Rough figures, taken from calculations and perturbed at random

Within approximate HSE06, substitutional N on the O sublattice paired with a Ga vacancy in InGaZnO4 (space group P2/m) (an ordered alloy) (remark: the host may rearrange around N_O–v_Ga(+1); the host may rearrange around N_O–v_Ga(0)) is found to have a +1/0 thermodynamic level (from VBM) of 2.54 eV.
Within approximate HSE06, a complex of substitutional S on the O site and the S-on-O substitution at nearest-neighbour separation in β-Ga2O3 is found to have a ε(+2/0) referenced to the valence band edge of 2.35 eV.
Al at a Zn site paired with an O vacancy in B4 ZnO was studied in approximate HSE06, where its +3/+1 level relative to the VBM equals 1.61 eV.
F on O's site next to a vacancy of O in quartz-type GeO2 was studied in approximate HSE06, where its +1/-1 ionization level above the VBM equals 4.19 eV.
Within approximate HSE06, the nearest-neighbour pair of substitutional Be on the Al site and B substituting for Al in wurtzite AlN (space group P63mc) (remark: the host may rearrange around B_Al–Be_Al(+1)) is found to have a +1/0 level, VBM-referenced of 0.2 eV.
The 1NN complex of O at an interstitial site with the B_Si substitutional defect in zinc-blende SiGe (space group F-43m) (an ordered alloy) was studied in approximate HSE06 (remark: at or just beyond a band edge in HSE06), where its (+1/-1) level measured from the valence band maximum equals -0.42 eV.
Si at a site normally held by Al directly beside one N atom in place of a host O atom in α-Al2O3 was studied in approximate HSE06 (remark: N_O–Si_Al(+4) may not be converged), where its transition level above valence band (+4/+3) equals 0.92 eV.
Within approximate HSE06, W on Hf's site in monoclinic HfO2 (space group P21/c) is found to have a +2/+1 level relative to the VBM of 2.59 eV.
Mg occupying one B site in the first coordination shell of N substituting for B in h-BN was studied in approximate HSE06 (remark: Mg_B–N_B(-2) has rearranged away from the named sites; some electrons of Mg_B–N_B(-2) may be the host's own; the host may rearrange around Mg_B–N_B(-2)), where its location of ε(-1/-2) above the valence band edge equals 4.41 eV.
Within approximate HSE06, the W vacancy beside a vacant W site in 2H-WS2 (remark: v_W–v_W(-2) may not be converged; v_W–v_W(-3) may not be converged) is found to have a thermodynamic -2/-3 level above the valence band of 1.07 eV.
O on C's site next to a vacancy of Si in zinc-blende SiC was studied in approximate HSE06, where its transition level above valence band (+1/0) equals 0.73 eV.
Within approximate HSE06, a complex of N replacing an O atom and a vacancy on the O site in cubic Sc2O3 (remark: N_O–v_O(+6) may not be converged) is found to have a +6/+4 level, VBM-referenced of 0.27 eV.
Within approximate HSE06, one As atom in place of a host N atom with the Be_Ga substitutional defect as its nearest neighbour in wurtzite GaN (space group P63mc) (remark: As_N–Be_Ga can rearrange into a lower defect) is found to have a transition level above valence band (+2/+1) of 0.44 eV.
S on the Si sublattice immediately neighbouring the Ni_i defect in diamond cubic Si (space group Fd-3m) was studied in approximate HSE06, where its transition level above valence band (+2/+1) equals 0.29 eV.
A nearest-neighbor pair of N at an O site and substitutional F on the O sublattice in hexagonal La2O3 was studied in approximate HSE06 (remark: F_O–N_O(+3) has rearranged away from the named sites; the host may rearrange around F_O–N_O(+3); F_O–N_O(+2) has rearranged away from the named sites; the host may rearrange around F_O–N_O(+2)), where its energy of the +3/+2 transition above the valence band top equals 1.68 eV.
Within approximate HSE06, the O-on-N substitution with Ge occupying one Si site as its nearest neighbour in β-Si3N4 (remark: the host may rearrange around Ge_Si–O_N(-3); some electrons of Ge_Si–O_N(-3) may be the host's own) is found to have a thermodynamic charge transition level (-1/-3) from the valence band of 5.63 eV.
Within approximate HSE06, Ca on Zr's site next to F on O's site in monoclinic ZrO2 (remark: the host may rearrange around Ca_Zr–F_O(+1)) is found to have a +1/-1 ionization level above the VBM of 1 eV.
Within approximate HSE06, As occupying one Te site with As at a site normally held by Te as its nearest neighbour in zinc-blende CdTe (space group F-43m) (remark: a lower state of As_Te–As_Te(+1) may be missing) is found to have a +2/+1 ionization level above the VBM of 0.47 eV.
Within approximate HSE06, the nearest-neighbour configuration of substitutional La on the Hf site and one Y atom in place of a host Hf atom in Hf0.5Zr0.5O2 in hafnia's polar orthorhombic form, with Hf and Zr in alternate (001) planes (remark: the host may rearrange around La_Hf–Y_Hf(+1)) is found to have a transition level above valence band (+1/0) of 0.77 eV.
Within approximate HSE06, an oxygen vacancy beside sulfur at an oxygen site in alpha-quartz SiO2 (remark: S_O–v_O(-2) has rearranged away from the named sites; the host may rearrange around S_O–v_O(-2)) is found to have a -1/-2 level relative to the VBM of 6.92 eV.
Within approximate HSE06, B on Ge's site next to N on Ge's site in alpha-Ge is found to have a -3/-4 level relative to the VBM of 0.71 eV.
Within approximate HSE06, a N_Se substitution in bulk 2H-WSe2 is found to have a location of ε(0/-1) above the valence band edge of 0.5 eV.
Within approximate HSE06, the 1NN complex of one O atom in place of a host F atom with one O atom in place of a host F atom in fluorite CaF2 is found to have a transition level above valence band (0/-2) of 5.44 eV.
Within approximate HSE06, the H interstitial immediately neighbouring a vacant Hf site in HfSiO4 (space group I41/amd) is found to have a ε(-1/-3) above the valence band maximum of 1.87 eV.